Estimated by a model fitted to DFT

## cubic ZrMo2(100)/hexagonal Zn(0001) stack
ML-r²SCAN+rVV10 results
work of separation: 3.25 J/m2

## tetragonal TaO2(101)/rhombohedral Sb2TeSe2(0001) stack
ML-r²SCAN+rVV10 results
remark: this method failed a lab check: work of separation
work of separation: 1 J/m2

## tetragonal CoPt(100)/tetragonal TiAl(110) stack
ML-r²SCAN+rVV10 results
work of separation: 4.82 J/m2

## trigonal La2O2S(01-11)/cubic Si(110) stack
ML-r²SCAN+rVV10 results
work of separation: 1.51 J/m2

## hexagonal HfB2(11-20)/hexagonal Be(10-11) stack
ML-r²SCAN+rVV10 results
work of separation: 3.81 J/m2

## cubic TiC(100)/rhombohedral MoB2(01-12) stack
ML-r²SCAN+rVV10 results
work of separation: 3.03 J/m2

## face-centered cubic Au(100)/cubic TbHg(100) stack
ML-r²SCAN+rVV10 results
work of separation: 3.34 J/m2

## monoclinic HfZrO4(001) [ferroelectric hafnia (100)]/cubic BeS(100) stack
ML-r²SCAN+rVV10 results
work of separation: 2.23 J/m2

## cubic SiC2N4(100)/matlockite-type BaHBr(001) stack
ML-r²SCAN+rVV10 results
work of separation: 0.49 J/m2

## full-Heusler Co2MnSn(111)/CsCl-type ErMg(110) stack
ML-r²SCAN+rVV10 results
work of separation: 3.64 J/m2

## rhombohedral MoB2(10-14)/rhombohedral Bi(0001) stack
ML-r²SCAN+rVV10 results
work of separation: 1.05 J/m2

## body-centered cubic Mo(100)/hexagonal WSe2(0001) stack
ML-r²SCAN+rVV10 results
remark: this method failed a lab check: work of separation
work of separation: 1.34 J/m2

## tetragonal HfSiS(001)/cubic Laves phase MgCu2(111) stack
ML-r²SCAN+rVV10 results
work of separation: 1.2 J/m2

## R-3 BaSnF6(01-12) on Fm-3m RbBr(100)
ML-r²SCAN+rVV10 results
work of separation: 0.35 J/m2

## Pnma PtSi(101) on P63/mcm Zr5Si3(0001)
ML-r²SCAN+rVV10 results
work of separation: 3.59 J/m2

## NaCl-type NaI(110)/orthorhombic LaScO3(001) stack
ML-r²SCAN+rVV10 results
work of separation: 0.5 J/m2

## Pnma Pt2Ge3(001) on P-3m1 PdTe2(0001)
ML-r²SCAN+rVV10 results
work of separation: 1.05 J/m2

## P-62m NaO(10-10) on R-3m KPrO2(10-14)
ML-r²SCAN+rVV10 results
work of separation: 0.87 J/m2

## tetragonal MoSi2(101)/rhombohedral KErTe2(10-14) stack
ML-r²SCAN+rVV10 results
remark: this method failed a lab check: work of separation
work of separation: 0.96 J/m2

## α-Ga(001)/hexagonal SrAg5(0001) stack
ML-r²SCAN+rVV10 results
work of separation: 1.68 J/m2

## rhombohedral TlErS2(0001)/A-Nd2O3(01-11) stack
ML-r²SCAN+rVV10 results
work of separation: 0.45 J/m2

## hexagonal WC(11-20)/orthorhombic BaPdS2(010) stack
ML-r²SCAN+rVV10 results
remark: this method failed a lab check: work of separation
work of separation: 1.38 J/m2

## hexagonal Mg(0001)/rhombohedral B6As(0001) stack
ML-r²SCAN+rVV10 results
remark: this method failed a lab check: work of separation
work of separation: 2.69 J/m2

## orthorhombic inverse perovskite Sr3SiO(001)/orthorhombic Sr2SnS4(100) stack
ML-r²SCAN+rVV10 results
work of separation: 1.44 J/m2